Machine-learning estimates, not calculations

[ML-estimated r²SCAN+rVV10] Al(111)/rutile-structured GeO₂(100) (remark: this method failed a lab check: a work of adhesion's change between two substrates): separation work = 1.49 J/m^2
[ML-estimated r²SCAN+rVV10] CdP₂(010) [Pna2₁] grown on BiVO₄(010) [C2/c]: ideal work of separation (W_sep) = 0.67 J/m^2
[ML-estimated r²SCAN+rVV10] TaB₂(101̄2) [P6/mmm] grown on LiC(011) [Immm] (remark: this method failed a lab check: work of separation): ideal work of separation (W_sep) = 1.96 J/m^2
[ML-estimated r²SCAN+rVV10] HfB₂(0001) [P6/mmm] grown on V₂Se₉(110) [C2/c] (remark: this method failed a lab check: work of separation): ideal work of separation (W_sep) = 3.52 J/m^2
[ML-estimated r²SCAN+rVV10] LaRu₂(111) [Fd3̄m] grown on ScB₁₂(111) [Fm3̄m]: ideal work of separation (W_sep) = 4.87 J/m^2
[ML-estimated r²SCAN+rVV10] Ag(100) [Fm3̄m] grown on GaN(100) [F4̄3m] (remark: this method failed a lab check: work of separation): ideal work of separation (W_sep) = 2.18 J/m^2
[ML-estimated r²SCAN+rVV10] Ir(111) [Fm3̄m] grown on Pt₂Si(112) [I4/mmm]: ideal work of separation (W_sep) = 3.77 J/m^2
[ML-estimated r²SCAN+rVV10] V₅Si₃(100) [I4/mcm] grown on IrO₂(110) [P4₂/mnm]: ideal work of separation (W_sep) = 5.32 J/m^2
[ML-estimated r²SCAN+rVV10] TbHg(110) [Pm3̄m] grown on Ag₃Sn(001) [Pmmn]: ideal work of separation (W_sep) = 1.84 J/m^2
[ML-estimated r²SCAN+rVV10] Mg₂NF(001) [I4₁/amd] grown on Bi₂OS₂(001) [P4/nmm]: ideal work of separation (W_sep) = 0.77 J/m^2
[ML-estimated r²SCAN+rVV10] Ag(110) [Fm3̄m] grown on V₈N(110) [P4₂/mnm]: ideal work of separation (W_sep) = 3.47 J/m^2
[ML-estimated r²SCAN+rVV10] BiO₂(100) [C2/c] grown on Ca₂SiO₄(010) [Pnma]: ideal work of separation (W_sep) = 1.47 J/m^2
[ML-estimated r²SCAN+rVV10] Au(111) [Fm3̄m] grown on NdS(100) [Fm3̄m]: ideal work of separation (W_sep) = 1.75 J/m^2
[ML-estimated r²SCAN+rVV10] K(110)/WSi₂(101) (remark: this method has passed no lab check, and failed one on pairs that react): separation work = 1.29 J/m^2
[ML-estimated r²SCAN+rVV10] TbHg(110) [Pm3̄m] grown on BaCO₃(101) [Pnma] (remark: this method failed a lab check: work of separation): ideal work of separation (W_sep) = 0.97 J/m^2
[ML-estimated r²SCAN+rVV10] Ru(0001)/B₂O₃(011̄1) (remark: this method failed a lab check: a work of adhesion's change between two substrates): separation work = 0.55 J/m^2